Machine-learning estimates for materials that may not exist (not simulated directly)

ML-r2SCAN with HSE06 band edges predicts that Be_B in trigonal B3 Ba2 Ge5 La3 O19 (space group P31) (optimal growth conditions for forming the defect) (remark: further charges may be stable) has a charge-state -1 formation energy (E_F at the VB maximum) of 2.15 eV. ML-r2SCAN with HSE06 band edges gives F on O's site in Ba3(BO3)P (space group P63/mmc) (in the growth that favours it most) (remark: further charges may be stable) a charge-state -1 formation energy (E_F at the VB maximum) of 4.10 eV. ML-r2SCAN with HSE06 band edges gives F on O's site in BaSn(PO4)2 (space group C2/m) (in the growth that favours it most) (remark: further charges may be stable) a charge-state -1 formation energy (E_F at the VB maximum) of 5.94 eV. ML-r2SCAN with HSE06 band edges predicts that V_Cu in tetragonal Cu1 P1 S1 Zn2 (space group P42/nmc) (optimal growth conditions for forming the defect) (remark: further charges may be stable) has a charge-state -1 formation energy (E_F at the VB maximum) of 0.73 eV. ML-r2SCAN with HSE06 band edges gives Mg on In's site in Ca3In2N4 (space group C2/c) (in the growth that favours it most) (remark: further charges may be stable) a charge-state -1 formation energy (E_F at the VB maximum) of 1.55 eV. ML-r2SCAN with HSE06 band edges predicts that Sb_Si in cubic Al2 Mg3 O12 Si3 (space group Ia-3d) (optimal growth conditions for forming the defect) (remark: further charges may be stable) has a charge-state -1 formation energy (E_F at the VB maximum) of 7.73 eV. ML-r2SCAN+rVV10 with HSE06 band edges gives Se_Br in tetragonal Br1 O1 Pr1 (space group P4/nmm) (optimal growth conditions for forming the defect) (remark: further charges may be stable) a charge-state -1 formation energy (E_F at the VB maximum) of 2.89 eV. ML-r2SCAN+rVV10 with HSE06 band edges predicts that S_Cd in monoclinic Cd2 Mg1 S3 (space group Cc) (optimal growth conditions for forming the defect) (remark: further charges may be stable) has a charge-state -1 formation energy (E_F at the VB maximum) of 4.19 eV. ML-r2SCAN+rVV10 with HSE06 band edges gives Ga_Bi in orthorhombic Bi2 Se3 (space group Pnma) (optimal growth conditions for forming the defect) (remark: further charges may be stable) a charge-state -1 formation energy (E_F at the VB maximum) of 2.19 eV. ML-r2SCAN+rVV10 with HSE06 band edges predicts that V_La in rhombohedral Bi3 Cd3 La1 (space group R-3) (optimal growth conditions for forming the defect) (remark: further charges may be stable) has a charge-state -1 formation energy (E_F at the VB maximum) of 1.49 eV. ML-r2SCAN with HSE06 band edges gives Mg on Sc's site in ScN (space group Fm-3m) (in the growth that favours it most) (remark: further charges may be stable) a charge-state -1 formation energy (E_F at the VB maximum) of 1.21 eV. ML-r2SCAN with HSE06 band edges predicts that Ag on Cd's site in Cd3ZnS4 (space group P-43m) (in the growth that favours it most) (remark: further charges may be stable) has a charge-state -1 formation energy (E_F at the VB maximum) of 1.80 eV. ML-r2SCAN+rVV10 with HSE06 band edges predicts that Fe_Al in monoclinic Ag1 Al1 Cd1 Te3 (space group Cm) (optimal growth conditions for forming the defect) (remark: further charges may be stable) has a charge-state -1 formation energy (E_F at the VB maximum) of 0.90 eV. ML-r2SCAN+rVV10 with HSE06 band edges predicts that S_Ga in hexagonal Ga1 Sb1 (space group P63mc) (optimal growth conditions for forming the defect) (remark: further charges may be stable) has a charge-state -1 formation energy (E_F at the VB maximum) of 2.81 eV. ML-r2SCAN with HSE06 band edges gives Si_N in monoclinic Ga7 N8 Sc1 (space group Cm) (optimal growth conditions for forming the defect) (remark: further charges may be stable) a charge-state -1 formation energy (E_F at the VB maximum) of 7.55 eV. ML-r2SCAN with HSE06 band edges gives Er on Ga's site in CuZn2GaSe4 (space group I-42m) (in the growth that favours it most) (remark: further charges may be stable) a charge-state -1 formation energy (E_F at the VB maximum) of 3.98 eV. ML-r2SCAN with HSE06 band edges predicts that Mg_Ga in tetragonal Ga2 S1 Si1 (space group I-42d) (optimal growth conditions for forming the defect) (remark: further charges may be stable) has a charge-state -1 formation energy (E_F at the VB maximum) of 2.79 eV. ML-r2SCAN with HSE06 band edges predicts that Sr_Li in tetragonal Ba3 Li8 O16 Pt4 Sr1 (space group I-42m) (optimal growth conditions for forming the defect) (remark: further charges may be stable) has a charge-state -1 formation energy (E_F at the VB maximum) of 5.51 eV. ML-r2SCAN with HSE06 band edges predicts that interstitial O in CaAl2O4 (space group P21) (in the growth that favours it most) (remark: further charges may be stable) has a charge-state -1 formation energy (E_F at the VB maximum) of 5.48 eV. ML-r2SCAN+rVV10 with HSE06 band edges gives H_i in trigonal Bi2 Mg2 Sr1 (space group P-3m1) (optimal growth conditions for forming the defect) (remark: further charges may be stable) a charge-state -1 formation energy (E_F at the VB maximum) of 1.86 eV. ML-r2SCAN with HSE06 band edges gives H_i in orthorhombic Ga3 La1 O7 Sr1 (space group Cmm2) (optimal growth conditions for forming the defect) (remark: further charges may be stable) a charge-state -1 formation energy (E_F at the VB maximum) of 5.34 eV. ML-r2SCAN+rVV10 with HSE06 band edges predicts that N on S's site in Na6TaSbS8 (space group P-4) (in the growth that favours it most) (remark: further charges may be stable) has a charge-state -1 formation energy (E_F at the VB maximum) of 4.81 eV. ML-r2SCAN with HSE06 band edges predicts that Se_P in monoclinic Co1 P3 Si3 (space group P21) (optimal growth conditions for forming the defect) (remark: further charges may be stable) has a charge-state -1 formation energy (E_F at the VB maximum) of 3.68 eV. ML-r2SCAN+rVV10 with HSE06 band edges gives As_Te in monoclinic Al2 Li2 Se1 Te3 (space group C2) (optimal growth conditions for forming the defect) (remark: further charges may be stable) a charge-state -1 formation energy (E_F at the VB maximum) of 2.24 eV. ML-r2SCAN+rVV10 with HSE06 band edges gives Zn_Hf in orthorhombic Hf1 S3 Sn1 (space group Pnma) (optimal growth conditions for forming the defect) (remark: further charges may be stable) a charge-state -1 formation energy (E_F at the VB maximum) of 2.14 eV. ML-r2SCAN with HSE06 band edges predicts that O_i in trigonal Ge1 O2 (space group P3221) (optimal growth conditions for forming the defect) (remark: further charges may be stable) has a charge-state -1 formation energy (E_F at the VB maximum) of 6.93 eV. ML-r2SCAN+rVV10 with HSE06 band edges gives As on Ge's site in Ge4Te3Se (space group R3m) (in the growth that favours it most) (remark: further charges may be stable) a charge-state -1 formation energy (E_F at the VB maximum) of 0.80 eV. ML-r2SCAN with HSE06 band edges gives N_O in cubic C3 O9 Y2 (space group I213) (optimal growth conditions for forming the defect) (remark: further charges may be stable) a charge-state -1 formation energy (E_F at the VB maximum) of 6.53 eV. ML-r2SCAN with HSE06 band edges gives Ni_P in tetragonal As1 Ga2 P1 (space group P-4m2) (optimal growth conditions for forming the defect) (remark: further charges may be stable) a charge-state -1 formation energy (E_F at the VB maximum) of 2.33 eV. ML-r2SCAN with HSE06 band edges predicts that Sn_Bi in triclinic Bi7 Nb3 O18 (space group P1) (optimal growth conditions for forming the defect) (remark: further charges may be stable) has a charge-state -1 formation energy (E_F at the VB maximum) of 3.36 eV. ML-r2SCAN with HSE06 band edges predicts that Cl_O in orthorhombic Ca2 Ge1 O4 (space group Pnma) (optimal growth conditions for forming the defect) (remark: further charges may be stable) has a charge-state -1 formation energy (E_F at the VB maximum) of 6.39 eV. ML-r2SCAN+rVV10 with HSE06 band edges predicts that V_Se in orthorhombic Ag1 Al1 Se1 Te1 (space group I212121) (optimal growth conditions for forming the defect) (remark: further charges may be stable) has a charge-state -1 formation energy (E_F at the VB maximum) of 3.49 eV.